formula & space group & method & remark & estimated onset above band gap [eV] \\
\hline
monoclinic ordered TlSn0.5Ge0.5S2 & P21 & ML-r2SCAN+rVV10 shifted to the HSE06 gap & - & 0.243 \\
tetragonal CrTiNbO6 & P42nm & ML-r2SCAN+U shifted to the HSE06 gap & - & 0.305 \\
monoclinic Ag2ZnGeTe4 & Pc & ML-r2SCAN+rVV10 shifted to the HSE06 gap & - & 0.119 \\
NdFe3(AlO3)4 & P3121 & ML-r2SCAN+U shifted to the HSE06 gap & 4f levels left out & 0.089 \\
triclinic Rb2AcHfNpO8 & P-1 & ML-r2SCAN shifted to the HSE06 gap + spin-orbit coupling & - & 0.260 \\
tetragonal BaMoO2F & P4/mmm & ML-r2SCAN+U shifted to the HSE06 gap & - & 0.865 \\
CuP2TeO9 & Pnma & ML-r2SCAN+U shifted to the HSE06 gap & - & 0.091 \\
triclinic C9F8O4Se & P-1 & ML-r2SCAN+rVV10 shifted to the HSE06 gap & - & 0.074 \\
monoclinic Cs6MnNi2N2F18 & P21/m & ML-r2SCAN+U shifted to the HSE06 gap & - & 0.305 \\
monoclinic K(H3PO4)(HSO4) & P21 & ML-r2SCAN+rVV10 shifted to the HSE06 gap & - & 0.957 \\
trigonal CsLi2YBi2 & P-3m1 & ML-r2SCAN+rVV10 shifted to the HSE06 gap & - & 0.679 \\
K3ScTa2O8 & P-3m1 & ML-r2SCAN shifted to the HSE06 gap & - & 0.214 \\
C31H41ClCuN5O & P1 & ML-r2SCAN+rVV10 shifted to the HSE06 gap & - & 0.079 \\
DyAlO3 perovskite & - & ML-r2SCAN shifted to the HSE06 gap + spin-orbit coupling & 4f levels left out & 0.201 \\
orthorhombic Ba4Tb2AgAsO10 & Cmcm & ML-r2SCAN shifted to the HSE06 gap & 4f levels left out & 0.644 \\
orthorhombic Al4GeC4 & Pnnm & ML-r2SCAN shifted to the HSE06 gap & - & 0.764 \\
triclinic RuCuMo2O8 & P1 & ML-r2SCAN shifted to the HSE06 gap + spin-orbit coupling & - & 0.082 \\
C4H5O2N3 & P21 & ML-r2SCAN+rVV10 shifted to the HSE06 gap & - & 0.088 \\
KAgSnF6 & P312 & ML-r2SCAN shifted to the HSE06 gap & - & 1.109 \\
monoclinic LaZnBiS3O7 & P21 & ML-r2SCAN shifted to the HSE06 gap & - & 0.119 \\
K3Si3As3H6Ir2 & P1 & ML-r2SCAN shifted to the HSE06 gap + spin-orbit coupling & - & 0.196 \\
Mn3Zn8Cd4Se15 & I-4 & ML-r2SCAN+rVV10 shifted to the HSE06 gap & - & 0.066 \\
monoclinic TcSnXeF12 & Cc & ML-r2SCAN+rVV10 shifted to the HSE06 gap & - & 0.096 \\
triclinic Sr12Al2TeH13 & P-1 & ML-r2SCAN+rVV10 shifted to the HSE06 gap & - & 0.172 \\
C13H10Cl2As2PtS & P-1 & ML-r2SCAN+rVV10 shifted to the HSE06 gap & - & 0.096 \\
monoclinic K2Tl2IrO4 & C2/m & ML-r2SCAN+rVV10 shifted to the HSE06 gap & - & 0.086 \\
orthorhombic Ba4OS3 & Pmm2 & ML-r2SCAN+rVV10 shifted to the HSE06 gap & - & 0.171 \\
cubic Pr3Au3Bi4 & I-43d & ML-r2SCAN shifted to the HSE06 gap + spin-orbit coupling & 4f levels left out & 0.155 \\
orthorhombic Ca2TiO4 & Imma & ML-r2SCAN shifted to the HSE06 gap & - & 0.276 \\
monoclinic Tl3La2CeS6 & C2/m & ML-r2SCAN+rVV10 shifted to the HSE06 gap & - & 0.467 \\
monoclinic K2HfNp2S6 & C2/m & ML-r2SCAN+rVV10 shifted to the HSE06 gap & - & 0.106 \\
Mg8Sb5At & I-4 & ML-r2SCAN+rVV10 shifted to the HSE06 gap & - & 0.221 \\